Note: every value here is a machine-learned estimate of the named method's result; none was calculated or measured. Some random noise has been added.

Surrogate r²SCAN predicts the bulk-to-interface transfer energy (dopant energy at the best interface site minus that in the semiconductor) for an extra F atom between lattice sites where HfSiO4 meets Si(001) (remark: an idealized interface; a learned potential made the glass) to be -1.59 eV.
Note on TaNi3 on Si(001) with a single Zn interstitial at the interface (remark: an idealized interface): interfacial dopant segregation energy with surrogate r²SCAN is -2.3 eV.
Modelling substitutional In on the Si site at the plane of contact between Zr5Ge3 (Mn5Si3 type) and Si(001) (remark: an idealized interface) with surrogate r²SCAN, one finds that the best-site segregation energy (interface minus semiconductor interior) is about -2.8 eV.
For the bulk-to-interface segregation energy for the Sc_i defect located at the Si(001)/HfH2 boundary (remark: an idealized interface), the surrogate r²SCAN value is -2.7 eV.
Density functional theory with surrogate r²SCAN puts the dopant segregation energy (best interface site relative to the semiconductor interior, negative if the interface is preferred) for an extra Nb atom between lattice sites at the junction of Ni2Si (Co2Si type) and Ge(001) (remark: an idealized interface) at about -2.79 eV.
